To the reader: each result here is what a machine-learned model estimates the named functional would give, not a calculation or measurement. Some random noise has been added.

Method: ML-estimated r2SCAN; property: interfacial segregation energy; structure: the S interstitial placed at the Sc3In-on-Si(110) interface (remark: an idealized interface); value: -4.6 eV.
Property: interface segregation energy; system: the amorphous Lu0.8Ti0.2O1.6/Si(001) heterointerface hosting substitutional Sn on the Si site (remark: an idealized interface; a learned potential made the glass); ML-estimated r2SCAN value: 0.34 eV.
What does ML-estimated r2SCAN give for the energy of segregation (dopant at the optimal interface site minus dopant in the semiconductor) of a substitutional Te atom located at the Si(001)/TiGa3 boundary (remark: an idealized interface)? about -1.6 eV.
The ML-estimated r2SCAN data give the segregation energy per dopant atom for the Sn-on-Si substitution at the buried interface of Zn-covered Si(110) (remark: an idealized interface) as -0.97 eV.
